Machine-learning estimates, not calculations

Task: estimate the ML-predicted r2SCAN+rVV10 result for the TiGe$_{2}$ (111)/hexagonal La (0001) interface.
Answer: work per unit area to separate the interface into two free surfaces 2.5 J/m²

Task: estimate the ML-predicted r2SCAN+rVV10 result for Hf(0001) on Nb-ended Nb2AlC(0001) (211 MAX structure) (remark: this method has passed no lab check, and failed one on pairs that react).
Answer: reversible work per unit area to separate the interface into two free surfaces 4.7 J/m²

Task: estimate the ML-predicted r2SCAN+rVV10 result for the Cu$_{3}$Al (021)/ScSi (001) interface.
Answer: work per unit area to separate the interface into two free surfaces 2.4 J/m²

Q: What does ML-predicted r2SCAN+rVV10 give for the SnO$_{2}$ (100)/ilmenite-type CaSnO$_{3}$ (10$\bar{1}$4) interface?
A: The work per unit area to separate the interface into two free surfaces is 1.6 J/m².

Q: What does ML-predicted r2SCAN+rVV10 give for the BaAg$_{2}$ (011)/ZnF$_{2}$ (100) interface (remark: this method failed a lab check: work of separation)?
A: The work per unit area to separate the interface into two free surfaces is 1 J/m².

Task: estimate the ML-predicted r2SCAN+rVV10 result for the Pd$_{2}$Ge (10$\bar{1}$0)/Au (110) interface.
Answer: work per unit area to separate the interface into two free surfaces 2.5 J/m²

Task: estimate the ML-predicted r2SCAN+rVV10 result for the Sm (0001)/MgF$_{2}$ (101) interface (remark: this method failed a lab check: work of separation).
Answer: work per unit area to separate the interface into two free surfaces 0.7 J/m²

Task: estimate the ML-predicted r2SCAN+rVV10 result for the Co$_{2}$B (101)/AgScO$_{2}$ (01$\bar{1}$2) interface (remark: this method failed a lab check: work of separation).
Answer: work per unit area to separate the interface into two free surfaces 1.6 J/m²

Task: estimate the ML-predicted r2SCAN+rVV10 result for the Ni$_{3}$S$_{2}$ (21$\bar{3}$1)/InAs (110) interface (remark: this method failed a lab check: work of separation).
Answer: work per unit area to separate the interface into two free surfaces 0.6 J/m²

Q: What does ML-predicted r2SCAN+rVV10 give for the PdAs$_{2}$ (111)/rhombohedral MoS$_{2}$ (0001) interface (remark: this method failed a lab check: work of separation)?
A: The work per unit area to separate the interface into two free surfaces is 0.8 J/m².

Q: What does ML-predicted r2SCAN+rVV10 give for the Ca (001)/TaSi$_{2}$ (0001) (C40 structure) interface (remark: this method has passed no lab check, and failed one on pairs that react)?
A: The reversible work per unit area to separate the interface into two free surfaces is 2 J/m².

Task: estimate the ML-predicted r2SCAN+rVV10 result for the SrPd$_{2}$ (110)/MnIr (112) interface.
Answer: work per unit area to separate the interface into two free surfaces 3.5 J/m²

Q: What does ML-predicted r2SCAN+rVV10 give for the Tl (10$\bar{1}$1)/Rb$_{2}$Te (111) interface (remark: this method failed a lab check: work of separation)?
A: The work per unit area to separate the interface into two free surfaces is 0.3 J/m².

Q: What does ML-predicted r2SCAN+rVV10 give for Pm-3m Ni3Si(110) on P-3m1 SnSe2(0001) (remark: this method failed a lab check: work of separation)?
A: The work per unit area to separate the interface into two free surfaces is 2.7 J/m².

Q: What does ML-predicted r2SCAN+rVV10 give for Cmce KO(010) on Fm-3m CaS(100)?
A: The work per unit area to separate the interface into two free surfaces is 0.5 J/m².

Q: What does ML-predicted r2SCAN+rVV10 give for Pm-3m ZrIr3(100) on Pm-3m Ti3InN(100)?
A: The work per unit area to separate the interface into two free surfaces is 5.1 J/m².

Q: What does ML-predicted r2SCAN+rVV10 give for the Y$_{2}$C (10$\bar{1}$4)/t-HfO$_{2}$ (001) interface (remark: this method failed a lab check: work of separation)?
A: The work per unit area to separate the interface into two free surfaces is 2 J/m².

Task: estimate the ML-predicted r2SCAN+rVV10 result for Pbam Ru5Si3(100) on Pm-3m YPt3(100).
Answer: work per unit area to separate the interface into two free surfaces 4.3 J/m²

Q: What does ML-predicted r2SCAN+rVV10 give for the PrH$_{2}$ (110)/PdSb$_{2}$ (100) interface?
A: The work per unit area to separate the interface into two free surfaces is 1.5 J/m².

Task: estimate the ML-predicted r2SCAN+rVV10 result for the SrMg (100)/ZnIn$_{2}$Se$_{4}$ (001) interface (remark: this method failed a lab check: work of separation).
Answer: work per unit area to separate the interface into two free surfaces 2.2 J/m²

Task: estimate the ML-predicted r2SCAN+rVV10 result for the Mo$_{3}$Ge (111)/TlBiS$_{2}$ (0001) interface (remark: this method failed a lab check: work of separation).
Answer: work per unit area to separate the interface into two free surfaces 1.7 J/m²

Task: estimate the ML-predicted r2SCAN+rVV10 result for the MoP$_{2}$ (010)/Ti$_{2}$GaC (10$\bar{1}$0) interface.
Answer: work per unit area to separate the interface into two free surfaces 1.7 J/m²

Q: What does ML-predicted r2SCAN+rVV10 give for the Al (001)/Y-terminated YB$_{2}$ (0001) (aluminium diboride structure) interface (remark: this method has passed no lab check, and failed one on pairs that react)?
A: The reversible work per unit area to separate the interface into two free surfaces is 2.7 J/m².

Task: estimate the ML-predicted r2SCAN+rVV10 result for the Cd (10$\bar{1}$0)/TiSe$_{2}$ (0001) interface.
Answer: work per unit area to separate the interface into two free surfaces 0.7 J/m²